Estimates, from a fitted model

Table. ML-estimated formation enthalpy [eV/atom].
lithium holmium silver sulfide (Li<sub>6</sub>Ho<sub>2</sub>Ag<sub>2</sub>S<sub>7</sub>), -1.55
Tl2NiBr4, -0.80
CaAl<sub>2</sub>H<sub>8</sub>, -0.22
Ho-In compound HoIn<sub>2</sub>, -0.55
Y-Co compound Y<sub>2</sub>Co, -0.16
ScH3O3 [P63/m], -2.07
cesium iron chloride (Cs<sub>3</sub>FeCl<sub>6</sub>), -1.87
strontium chloride (Sr<sub>2</sub>Cl), -1.46
Li-Sr compound Li<sub>2</sub>Sr, -0.02
Nb-Pt-Ga compound Nb<sub>2</sub>PtGa, -0.54
Cu<sub>2</sub>PNO<sub>5</sub>, -1.27
NF, -0.45
Hf-Al-Zn compound HfAl<sub>0.59</sub>Zn<sub>2.41</sub>, -0.35
YOBr, -3.31
NaAs [P21/c], -0.40
Pr-Cr-Ga compound PrCr<sub>4</sub>Ga<sub>8</sub>, -0.27